Estimates, from a fitted model

# ML-estimated bandgap [eV]; ML-estimated polycrystalline Young's modulus [GPa]; ML-estimated Debye temperature [K]; ML-estimated atomic volume Ω [Å³]; ML-estimated highest zone-centre phonon frequency [cm^-1]
Sr2GaTaS0.15O5.85, 4.11 188 430 12.44 840
cesium gallium tin sulfide (Cs2Ga2SnS6) (Cc), 2.92 30.0 190 29.0 420
beryllium chromium sulfide (BeCr2S4), 1.53 125 440 16.41 500
Ga0.9Hg0.18Sb0.82Te0.1, 0.57 71 230 28.3 240
magnesium iron osmium oxide (Mg2FeOsO6), 1.03 206 540 10.36 730
Na0.98Cs0.02Sb2, 0.69 27.2 170 31.3 190
tin lead chloride (Sn0.1Pb0.9Cl2), 4.12 26.4 150 26.4 240
potassium silver chloride (K0.6Ag0.4Cl) (Fm-3m), 4.33 24.4 200 26.8 170
calcium gadolinium iron telluride (Ca2GdFeTe5), 0.46 52 190 28.8 210
CaKB11As2O21, 4.96 75 490 11.47 1500
cerium samarium thulium sulfide (Ce0.5Sm0.5TmS3), 1.32 91 280 23.0 330
terbium chromium iron oxide (TbCr0.98Fe0.02O3), 3.05 254 530 11.03 700
CuBr0.6Cl0.4, 2.94 29.4 160 21.9 180
Be0.002BiPb0.008Se0.01S0.56F0.43, 0.79 47.1 160 24.0 320
copper silver tin oxide (Cu6Ag12Sn6O24), 1.64 73 260 13.47 660
cesium cadmium tantalum oxide (CsCd2Ta3O10), 3.68 153 340 14.40 900
Sn3AsBrO4, 2.36 50 230 19.80 710
magnesium indium sulfide (Mg0.99In0.01S), 5.27 127 540 17.64 260
CdHg3Se2Cl4, 2.35 27.1 130 27.1 300
BaB2H4O6, 6.61 49.7 350 9.91 3100
rubidium lithium mercury oxide (RbLiHgO2), 3.31 36.2 180 18.88 730
GeAs3SbS7, 1.92 32.9 220 23.9 410
Mn5Si3O11, 5.18 135 540 11.40 970
LaCl2.85O0.15, 6.47 43.0 230 26.3 310